Surrogate-model predictions

I4/mcm Hf2Si(101) on Pnma IrSi(010) by ML-estimated r2SCAN+rVV10 => ideal work of separation (W_sep) 3.87 J m-2
film of HfB2(0001) on hexagonal GaN(0001)A by ML-estimated r2SCAN+rVV10 (remark: this method failed a lab check: work of separation) => ideal work of separation (W_sep) 4.98 J m-2
film of NbP(103) on RbHoS2(10-14) by ML-estimated r2SCAN+rVV10 (remark: this method failed a lab check: work of separation) => ideal work of separation (W_sep) 0.63 J m-2
C2/m NbAs2(20-1) on I-42d MgSiAs2(110) by ML-estimated r2SCAN+rVV10 (remark: this method failed a lab check: work of separation) => ideal work of separation (W_sep) 1.26 J m-2
Ag(001) in contact with Ta2C(01−11) by ML-estimated r2SCAN+rVV10 (remark: this method has passed no lab check, and failed one on pairs that react) => separation work 2.58 J m-2
Pm-3n Nb3Te(111) on Pm-3m FeNi3(111) by ML-estimated r2SCAN+rVV10 => ideal work of separation (W_sep) 3.56 J m-2
film of LaRh(010) on V3B4(110) by ML-estimated r2SCAN+rVV10 => ideal work of separation (W_sep) 2.93 J m-2
film of Co2FeAl(111) on Ta2GaC(0001) by ML-estimated r2SCAN+rVV10 => ideal work of separation (W_sep) 4.83 J m-2
film of ZrTe2(0001) on BaCO3(100) by ML-estimated r2SCAN+rVV10 (remark: this method failed a lab check: work of separation) => ideal work of separation (W_sep) 0.26 J m-2
film of VP(10-10) on TaN(10-10) (P-6m2) by ML-estimated r2SCAN+rVV10 => ideal work of separation (W_sep) 1.26 J m-2
Fm-3m CaSe(100) on R-3 ZnTiO3(10-14) by ML-estimated r2SCAN+rVV10 => ideal work of separation (W_sep) 0.77 J m-2
film of Ti5Si4(100) on CaZn2P2(0001) by ML-estimated r2SCAN+rVV10 (remark: this method failed a lab check: work of separation) => ideal work of separation (W_sep) 2.21 J m-2
film of Ti2AlC(0001) on ScB2(0001) by ML-estimated r2SCAN+rVV10 => ideal work of separation (W_sep) 8.54 J m-2
film of Ti5Al2C3(0001) on Ni3Sn4(20-1) by ML-estimated r2SCAN+rVV10 => ideal work of separation (W_sep) 3.57 J m-2
film of V3B2(110) on CoSi(111) by ML-estimated r2SCAN+rVV10 => ideal work of separation (W_sep) 5.03 J m-2
film of VRh3(100) on LuMg(100) by ML-estimated r2SCAN+rVV10 => ideal work of separation (W_sep) 4.49 J m-2
P-6m2 MoC(10-11) on I4/mmm Ba2ZrO4(001) by ML-estimated r2SCAN+rVV10 (remark: this method failed a lab check: work of separation) => ideal work of separation (W_sep) 0.88 J m-2
film of Nb3Al2C(100) on BaTe2(112) by ML-estimated r2SCAN+rVV10 (remark: this method failed a lab check: work of separation) => ideal work of separation (W_sep) 1.84 J m-2
film of Zr5Te4(100) on CaSnF6(01-12) by ML-estimated r2SCAN+rVV10 (remark: this method failed a lab check: work of separation) => ideal work of separation (W_sep) 0.67 J m-2
film of ScPt(110) on Pr(0001) by ML-estimated r2SCAN+rVV10 => ideal work of separation (W_sep) 2.24 J m-2
film of Cu3Sn(001) on LiPd(10-10) by ML-estimated r2SCAN+rVV10 => ideal work of separation (W_sep) 2.95 J m-2
film of RuS2(100) on CaZrO3(010) by ML-estimated r2SCAN+rVV10 => ideal work of separation (W_sep) 0.99 J m-2
film of Bi2O2Te(112) on InGaO3(0001) by ML-estimated r2SCAN+rVV10 => ideal work of separation (W_sep) 0.9 J m-2
film of V3B4(001) on TiRe(111) by ML-estimated r2SCAN+rVV10 => ideal work of separation (W_sep) 5.61 J m-2
Pnma SrZrO3(010) on Pm-3m RbGeI3(100) by ML-estimated r2SCAN+rVV10 => ideal work of separation (W_sep) 0.7 J m-2
film of NbPd3(001) on YIr2(111) by ML-estimated r2SCAN+rVV10 => ideal work of separation (W_sep) 4.09 J m-2
film of TaN(11-20) (P-62m) on SrS2(112) by ML-estimated r2SCAN+rVV10 (remark: this method failed a lab check: work of separation) => ideal work of separation (W_sep) 0.95 J m-2
film of LaRh(010) on MoP(10-11) by ML-estimated r2SCAN+rVV10 => ideal work of separation (W_sep) 2.63 J m-2
film of NiO(100) on tetragonal GeO2(100) by ML-estimated r2SCAN+rVV10 => ideal work of separation (W_sep) 1.05 J m-2
La(111) in contact with Ta-terminated Ta2N(0001) by ML-estimated r2SCAN+rVV10 (remark: this method has passed no lab check, and failed one on pairs that react) => separation work 3.21 J m-2
film of Ca3SiO(110) on Pb3O4(110) by ML-estimated r2SCAN+rVV10 => ideal work of separation (W_sep) 1.63 J m-2
Fm-3m Au(111) on Fm-3m CeO2(110) by ML-estimated r2SCAN+rVV10 (remark: this method failed a lab check: work of separation) => ideal work of separation (W_sep) 0.81 J m-2